Please note that all values here are machine-learned estimates of the indicated method's results, not actual calculations or measurements. Some random noise has been added.

Estimated pair stabilization energy (energy saved by combining two neutral defects into a neutral complex) for a pair of adjacent defects in monolayer MoTe2 comprising the Si_Mo substitutional defect and a vacancy left by a missing Te atom (ML-predicted HSE06): 1.5 eV.
Based on ML-predicted HSE06, the binding energy for a vacancy on the P sublattice as a nearest neighbour of C on the Ga sublattice in GaP (remark: all defects neutral) is estimated at about 1.6 eV.
With the ML-predicted r2SCAN functional, the relaxed work of separation (cost per unit area of detaching the film, with the impurity on the more favourable face) for CaO(001) (rock salt structure) covered first with C impurities at 8.8e14 cm⁻² and then with TiAl(101) (remark: not checked against measurements) works out to 0.8 J/m2.
For the impurity-modified work of separation of Pt-ended PtCoO2(0001) (delafossite structure) coated with Ir(111), with F at an areal density of 10.4 nm^-2 at the boundary (remark: not checked against measurements), ML-predicted r2SCAN yields about 1.5 J/m2.
Going by ML-predicted r2SCAN, the segregation energy per atom (most stable interface position minus a position inside the semiconductor) for a single Au interstitial at the boundary between Ge(001) and a film of Mo3Ge (remark: an idealized interface) should be -2.68 eV.
Question: For a substitutional Sn atom at the Si(111) face beneath a layer of TiAl (remark: an idealized interface), what is the segregation energy (negative when the best interface site is more stable than a site inside the semiconductor) in ML-predicted r2SCAN? Answer: -0.3 eV.
The short answer is that the ML-predicted r2SCAN segregation energy per atom (most stable interface position minus a position inside the semiconductor) for Cu at an interstitial site at the interface of Si(001) with an overlayer of amorphous In0.8Nb0.2O1.7 (remark: an idealized interface; a learned potential made the glass) is 0.2 eV.
Q: What is the ML-predicted r2SCAN work of separation (relaxed separated slabs minus the joined interface, per unit area, with the impurity on its preferred side) for Bi(0001)/YVO4(100) (zircon structure) with 9.7 atoms/nm² of C between film and substrate (remark: not checked against measurements)? A: 0.1 J/m2.
If ML-predicted HSE06 is used for the nearest-neighbour pair of P occupying one Mo site and the La_Mo substitutional defect in monolayer MoSe2 (remark: all defects neutral), the resulting pair binding energy is about 1.2 eV.
This section concerns the first-neighbour pair formed by Ga substituting for Si and one S atom in an interstitial position in orthorhombic Si2N2O, whose binding energy (cost of moving the two defects far apart, all species neutral) in ML-predicted HSE06 is 2.3 eV.
